{"formula": "Na2BO2(OH)", "sg": "Pnma, no. 62", "xc": "ML-DFT (r2SCAN)", "high-frequency dielectric constant": 2.28}
{"formula": "CsCaNdTe3", "sg": "P3, no. 143", "xc": "ML-hybrid DFT (HSE06)", "high-frequency dielectric constant": 5.60}